Rough figures, taken from calculations and perturbed at random

alpha-Al2O3, nearest-neighbour pair of Si occupying one Al site and Zr on the Al sublattice | approximate HSE06 | 0/-2 level, VBM-referenced: 7.07 eV
polar orthorhombic HfO2, F occupying one O site next to an empty Hf lattice site | approximate HSE06 (remark: F_O–v_Hf(-5) may not be converged; F_O–v_Hf can rearrange into a lower defect) | -3/-5 level relative to the VBM: 6.04 eV